A fitted model's guesses for materials that may not exist.

C₅H₅CuN₃O₅ (Pnma, #62) / ML-HSE / εs 4.44